Approximate values from a learned model for materials that may not exist.

## N2 P1 S3 Sc6 (P2/m)
ML-DFT-PBEsol results
estimated energy band gap: 0.00 eV

## KSr2TcH6 (Fm-3m)
ML-DFT-r2SCAN results
estimated energy band gap: 1.89 eV

## Li2Gd2MgHfZr3N8 (P3m1)
ML-DFT-r2SCAN results
estimated energy band gap: 0.00 eV

## Au1 Ti1 W1 (C2/m)
ML-DFT-r2SCAN results
estimated energy band gap: 0.00 eV